Machine-learning estimates, not calculations

When monoclinic Nb$_2$Se$_3$(10$\bar{1}$) covered by pyrochlore Bi$_2$Ru$_2$O$_7$(110) is calculated with estimated r2SCAN+rVV10, the work of separation (WoS) is 1.28 J/m².
When Pt(111) on top of FeB-structured TiSi(001) is calculated with estimated r2SCAN+rVV10 (remark: this method has passed no lab check, and failed one on pairs that react), the interfacial cleavage energy is 4.68 J/m².
We ran estimated r2SCAN+rVV10 on tetragonal Hf$_2$Si(211) covered by hexagonal Mg(0001) and found that its work of separation (WoS) is 2.14 J/m².
We ran estimated r2SCAN+rVV10 on Fm-3m ThN(110) on Fm-3m LaBi(100) and found that its work of separation (WoS) is 1.12 J/m².
When tetragonal ZnGeP$_2$(100) covered by α-CdP$_2$(100) is calculated with estimated r2SCAN+rVV10, the work of separation (WoS) is 1.12 J/m².
When L21 Co$_2$FeAl(110) covered by hexagonal Nb$_2$GaC(0001) is calculated with estimated r2SCAN+rVV10, the work of separation (WoS) is 4.93 J/m².
When P63/mcm Ta5N6(0001) on P21/c La2Si2O7(001) is calculated with estimated r2SCAN+rVV10 (remark: this method failed a lab check: work of separation), the work of separation (WoS) is 2.2 J/m².
When Fm-3m Au(110) on Pm-3m ScAl3(110) is calculated with estimated r2SCAN+rVV10, the work of separation (WoS) is 3.88 J/m².
We ran estimated r2SCAN+rVV10 on Co(0001) on top of FeB-structured TiSi(001) (remark: this method has passed no lab check, and failed one on pairs that react) and found that its interfacial cleavage energy is 3.5 J/m².
We ran estimated r2SCAN+rVV10 on cubic CdTe(111)A covered by orthorhombic BaCl$_2$(001) and found that its work of separation (WoS) is 0.5 J/m².
When α-Cr$_2$O$_3$(10$\bar{1}$1) covered by scheelite-type HfGeO$_4$(001) is calculated with estimated r2SCAN+rVV10, the work of separation (WoS) is 1.83 J/m².
When L12 ScRh$_3$(111) covered by rock-salt LaBi(100) is calculated with estimated r2SCAN+rVV10, the work of separation (WoS) is 2.29 J/m².
When Fm-3m Pt(100) on I-42d CaGeN2(001) is calculated with estimated r2SCAN+rVV10 (remark: this method failed a lab check: work of separation), the work of separation (WoS) is 3.21 J/m².
When A15 Cr$_3$Si(110) covered by fcc Co(110) is calculated with estimated r2SCAN+rVV10, the work of separation (WoS) is 6.02 J/m².
We ran estimated r2SCAN+rVV10 on rhombohedral SrSn$_2$As$_2$(0001) covered by fcc Ag(110) and found that its work of separation (WoS) is 0.99 J/m².
When I4/mcm Mo2B(211) on C2/c Pd5B2(100) is calculated with estimated r2SCAN+rVV10, the work of separation (WoS) is 3.63 J/m².
When Fm-3m NbN(100) on Fm-3m ZrC(100) is calculated with estimated r2SCAN+rVV10, the work of separation (WoS) is 1.71 J/m².
We ran estimated r2SCAN+rVV10 on tetragonal AlGaAs$_2$(112) [zincblende (110)] covered by tetragonal Sn(100) (remark: this method failed a lab check: work of separation) and found that its work of separation (WoS) is 0.75 J/m².
When tetragonal PbTiO$_3$(100) covered by tetragonal MoO$_2$(100) is calculated with estimated r2SCAN+rVV10 (remark: this method failed a lab check: work of separation), the work of separation (WoS) is 0.86 J/m².
When Fd-3m LaNi2(110) on R-3c TeO3(01-12) is calculated with estimated r2SCAN+rVV10 (remark: this method failed a lab check: work of separation), the work of separation (WoS) is 5.11 J/m².
We ran estimated r2SCAN+rVV10 on monoclinic BiVO$_4$(010) covered by orthorhombic TiSi(110) (remark: this method failed a lab check: work of separation) and found that its work of separation (WoS) is 1.5 J/m².
When cubic CsAu(100) covered by tetragonal CdSnAs$_2$(100) is calculated with estimated r2SCAN+rVV10, the work of separation (WoS) is 1.01 J/m².
We ran estimated r2SCAN+rVV10 on orthorhombic CoB(001) covered by tetragonal Ti$_3$Ge(110) and found that its work of separation (WoS) is 4.15 J/m².
When cubic Ca(100) covered by monoclinic CoGe(110) is calculated with estimated r2SCAN+rVV10, the work of separation (WoS) is 2.34 J/m².